Surrogate-model predictions (not simulated directly)

tetragonal Sc3Mg2 in I4/mmm by ML-r2SCAN → interband imaginary permittivity ε″ at 0.5 eV 52
orthorhombic SrSnGa in Cmcm by ML-r2SCAN → interband imaginary permittivity ε″ at 0.5 eV 17.8
monoclinic SrPt2AlBi in P21/m by ML-r2SCAN → interband imaginary permittivity ε″ at 0.5 eV 61
hexagonal BaAg4Si6 in P-6m2 by ML-r2SCAN → interband imaginary permittivity ε″ at 0.5 eV 80
Pt6Au3Pd2 in P2/m by ML-r2SCAN → interband imaginary permittivity ε″ at 0.5 eV 147
orthorhombic Hf3GeZn2 in Immm by ML-r2SCAN → interband imaginary permittivity ε″ at 0.5 eV 43.1
orthorhombic Sr2La2In4Ge2Sb5 in Cmcm by ML-r2SCAN → interband imaginary permittivity ε″ at 0.5 eV 40.1
Y4Pt2Ca5 in P1 by ML-r2SCAN → interband imaginary permittivity ε″ at 0.5 eV 73
rhombohedral GePd6In12 in R-3m by ML-r2SCAN → interband imaginary permittivity ε″ at 0.5 eV 110
orthorhombic HfP2 in Pnma by ML-r2SCAN → interband imaginary permittivity ε″ at 0.5 eV 32.1
La3Ga4NiIr3Pd2Pb in P4mm by ML-r2SCAN → interband imaginary permittivity ε″ at 0.5 eV 65
PdRhBi4 in P21/c by ML-r2SCAN+rVV10 → interband imaginary permittivity ε″ at 0.5 eV 62
monoclinic ZnYNi in P21/m by ML-r2SCAN → interband imaginary permittivity ε″ at 0.5 eV 78
orthorhombic BaIn10Au2 in Cmcm by ML-r2SCAN → interband imaginary permittivity ε″ at 0.5 eV 156
orthorhombic Sr3In2Sn3 in Cmcm by ML-r2SCAN → interband imaginary permittivity ε″ at 0.5 eV 33.1
Ag3Sc2PbO6 in C2/m by ML-r2SCAN → interband imaginary permittivity ε″ at 0.5 eV 0.59
tetragonal V2MoY in P4/mmm by ML-r2SCAN → interband imaginary permittivity ε″ at 0.5 eV 59
tetragonal CaLa3Ta2Fe4Co6 in P-4m2 by ML-r2SCAN → interband imaginary permittivity ε″ at 0.5 eV 53
Hf4Cu2Sb6Ru3W in C2/m by ML-r2SCAN → interband imaginary permittivity ε″ at 0.5 eV 37.0
monoclinic Pd8Sn2Te in C2/m by ML-r2SCAN → interband imaginary permittivity ε″ at 0.5 eV 70
orthorhombic Ni5As5Pd3Au2 in Pnma by ML-r2SCAN → interband imaginary permittivity ε″ at 0.5 eV 81
SrAl4Si2 in I4/mcm by ML-r2SCAN → interband imaginary permittivity ε″ at 0.5 eV 65
monoclinic YZn11Ni in P21/c by ML-r2SCAN → interband imaginary permittivity ε″ at 0.5 eV 117
hexagonal CdNb3Se6 in P6322 by ML-r2SCAN → interband imaginary permittivity ε″ at 0.5 eV 2.49